Neural-network predictions for materials that may not exist (not calculations).

ordered Mg₀.₅Zn₀.₅Te(110) (space group Pmn2₁, orthorhombic), from the bulk band edges by ML-r2SCAN+rVV10 -> ionisation energy 5.72 eV
a-As₄₃Ta₅₇ by ML-r2SCAN+rVV10 (remark: a learned potential made the glass) -> formation energy -0.33 eV/atom
crystalline NiZrN₂ on an a-Al₂O₃ substrate by ML-DFT (r2SCAN) (remark: a learned potential made the glass) -> unrelaxed interfacial separation energy per unit area 1.68 J/m^2
amorphous Ba64Ta36 oxide by ML-r2SCAN+rVV10 (remark: a learned potential made the glass) -> dens. 6.26 g/cm3
Fr2NaCrH6 (space group P-3m1) by ML-DFT (r2SCAN) -> effective mass of electrons 0.95 m₀
Ga₀.₅In₀.₅As/Al₀.₇₅In₀.₂₅P, coherently strained to (001)-oriented GaAs by ML-HSE06 + SOC (remark: this method failed a lab check) -> valence-band edge of In₀.₅Ga₀.₅As above that of In₀.₂₅Al₀.₇₅P 1.00 eV
BaS₂Zn (space group I4/mcm, tetragonal) by an ML model of an optimally tuned hybrid with spin-orbit coupling -> estimated Eg 3.47 eV
AgLi₅S₃ (space group C2/c, monoclinic) by ML-DFT (r2SCAN) -> ΔHf -1.25 eV/atom
BiS₂Se₂Te (space group Pmmm, orthorhombic) by ML-DFT (r2SCAN) -> shear modulus 11.0 GPa
Zn0.25Cd0.75S0.5Se0.5/In0.9375Ga0.0625As0.875P0.125 on GaAs0.75P0.25(001) by ML-HSE06 + SOC (remark: this method failed a lab check) -> valence-band edge of Zn₀.₂₅Cd₀.₇₅S₀.₅Se₀.₅ above that of In₀.₉₃₇₅Ga₀.₀₆₂₅As₀.₈₇₅P₀.₁₂₅ -1.20 eV
P-6m2 WN(10-10) on P21 HfZrO4(001) [ferroelectric hafnia (100)] by ML-r2SCAN+rVV10 with HSE06 band edges (remark: this method failed a lab check) -> n-type barrier height 1.88 eV
Hf₀.₇Ti₀.₃ metallic glass by ML-DFT (r2SCAN) (remark: a learned potential made the glass) -> dens. 11.49 g/cm3
Au₃Cu₃Hf₅Pt₂Si₂ (space group Cm, monoclinic) by ML-r2SCAN+rVV10 -> shear modulus 73 GPa
Ag₂Se₃(130) (space group Fdd2, orthorhombic) by ML-r2SCAN+rVV10 -> work function 5.15 eV
MgTiO₃ (101̄4) covered by CuZn (110) by ML-r2SCAN+rVV10 (remark: this method failed a lab check) -> work of separation W_sep 0.79 J/m^2
LiSb₂Sr (space group P1, triclinic) by ML-r2SCAN+rVV10 -> Drude plasma frequency 0.67 eV
a-Ge₀.₈₃Zn₀.₁₇O₁.₈₃ by ML-r2SCAN+rVV10 (remark: a learned potential made the glass) -> formation energy -1.69 eV/atom
BCl₂KO₃Zn₂ (space group R32, rhombohedral), Vac_Cl by ML-DD-RSH-CAM (remark: further charges may be stable) -> (0/-1) charge transition level above the VBM 7.06 eV
Mo-terminated SrMoO₃ (001) covered by Ni (001) by ML-r2SCAN+rVV10 (remark: this method failed a lab check) -> work of separation W_sep 2.63 J/m^2
AgIrLi₂ (space group Fm3̄m, cubic) by ML-DFT (r2SCAN) -> resistivity ρ at 300 K 9.5 μΩ cm
B₁₃C₂Li (space group Imma, orthorhombic), P_C by ML-DD-RSH-CAM (remark: further charges may be stable) -> (+1/0) charge transition level above the VBM 1.40 eV
O₁₁Sr₃Ti₄ (space group Cmmm, orthorhombic) by ML-DFT (r2SCAN) -> ΔHf -3.42 eV/atom
N₆Ta₃Ti (space group C2, monoclinic) by ML-hybrid DFT (HSE06) -> estimated Eg 0.00 eV
In₃N₅Y₂ (space group Cmc2₁, orthorhombic), T/K = 300 by ML-DFT (r2SCAN) -> monoisotopic lattice thermal conductivity 14.2 W/mK